Machine-learning estimates, not calculations

formula  symmetry  system  theory  remark  result
BN  F-43m  Ti on B's site next to interstitial K  estimated HSE06 hybrid DFT  shallow levels aren't counted  ε(+1/0) − E_v 4.13 eV
ordered Hf₀.₅Zr₀.₅O₂  Pc  iron-barium pair (Feᵢ–Ba(Hf)), an ordered alloy  ML-estimated HSE06 hybrid DFT  shallow levels aren't counted  ε(+1/0) − E_v 2.25 eV
2H-WSe₂  -  rhenium-lanthanum pair (Re(W)–La(W))  ML-HSE06 hybrid DFT  shallow levels aren't counted  ε(+1/0) − E_v 0.06 eV
ceria (CeO2)  Fm-3m  As on Ce's site next to a vacancy of O  estimated HSE06 hybrid DFT  shallow levels aren't counted  ε(+1/-1) − E_v 2.8 eV
beta-Ga₂O₃  -  rhenium-silver pair (Re(Ga)–Ag(Ga))  estimated HSE06 hybrid DFT  shallow levels aren't counted  acceptor ionization energy (0/-1) 3.27 eV
wurtzite AlN  P63mc  Ga on Al's site next to interstitial Cr  ML-estimated HSE06 hybrid DFT  shallow levels aren't counted  ε(+2/+1) − E_v 1.92 eV
tetragonal rutile SnO₂  -  nitrogen-lithium pair (N(O)–Li(Sn))  estimated HSE06 hybrid DFT  shallow levels aren't counted  ε(+2/0) − E_v 1.82 eV
Si₂N₂O  Cmc2₁  vacancy-tin pair (v(Si)–Sn(Si))  surrogate HSE06 hybrid DFT  shallow levels aren't counted  ε(-1/-2) − E_v 2.8 eV
monoclinic ZrO₂  -  vacancy-cadmium pair (v(Zr)–Cd(Zr))  estimated HSE06 hybrid DFT  shallow levels aren't counted  ε(-2/-4) − E_v 2.35 eV
m-HfO₂  -  nitrogen-nitrogen pair (N(O)–N(O))  ML-HSE06 hybrid DFT  shallow levels aren't counted  ε(+1/-2) − E_v 2.59 eV
cubic Y₂O₃  -  carbon-antimony pair (Cᵢ–Sb(Y))  ML-predicted HSE06 hybrid DFT  shallow levels aren't counted  ε(+2/+1) − E_v 2.89 eV
alpha-Al2O3  R-3c  C on Al's site next to W on Al's site  estimated HSE06 hybrid DFT  shallow levels aren't counted  ε(+1/0) − E_v 4.33 eV
diamond cubic Si  -  hydrogen-copper pair (Hᵢ–Cuᵢ)  ML-estimated HSE06 hybrid DFT  shallow levels aren't counted  ε(+2/0) − E_v 0.04 eV
zinc-blende InP  -  nitrogen-chlorine pair (N(P)–Cl(P))  estimated HSE06 hybrid DFT  shallow levels aren't counted  ε(+2/+1) − E_v 1.06 eV
quartz (SiO₂)  P3₂21  gallium-beryllium pair (Ga(Si)–Be(Si))  surrogate HSE06 hybrid DFT  shallow levels aren't counted  ε(+1/0) − E_v 0.27 eV
CuAu-I ordered In₀.₅Ga₀.₅As  -  strontium-boron pair (Sr(Ga)–B(Ga)), an ordered alloy  ML-estimated HSE06 hybrid DFT  shallow levels aren't counted  acceptor ionization energy (0/-1) 0.14 eV
hexagonal GaN  -  zirconium-fluorine pair (Zr(Ga)–F(N))  surrogate HSE06 hybrid DFT  shallow levels aren't counted  ε(+3/+1) − E_v 1.89 eV
4H-SiC  -  scandium-lanthanum pair (Sc(Si)–La(Si))  ML-HSE06 hybrid DFT  shallow levels aren't counted  acceptor ionization energy (0/-1) 0.88 eV
α-quartz GeO₂  -  chlorine-silver pair (Cl(O)–Ag(Ge))  ML-estimated HSE06 hybrid DFT  shallow levels aren't counted  acceptor ionization energy (0/-1) 2.47 eV
zinc-blende Si₀.₅Ge₀.₅  -  vanadium interstitial neighboring the beryllium interstitial, an ordered alloy  ML-predicted HSE06 hybrid DFT  shallow levels aren't counted  ε(+1/0) − E_v 0.9 eV
indium gallium zinc oxide InGaZnO₄  P2/m  scandium-phosphorus pair (Sc(Zn)–P(Zn)), an ordered alloy  ML-estimated HSE06 hybrid DFT  shallow levels aren't counted  ε(+4/+2) − E_v 2 eV
bixbyite Sc₂O₃  -  hydrogen-indium pair (Hᵢ–In(Sc))  ML-predicted HSE06 hybrid DFT  shallow levels aren't counted  ε(+1/-1) − E_v 3.77 eV
wurtzite ZnO  -  manganese-lithium pair (Mnᵢ–Li(Zn))  ML-estimated HSE06 hybrid DFT  shallow levels aren't counted  ε(+2/+1) − E_v 1.32 eV
cubic diamond (C)  -  carbon-oxygen pair (Cᵢ–O(C))  ML-predicted HSE06 hybrid DFT  shallow levels aren't counted  ε(+2/+1) − E_v 0.31 eV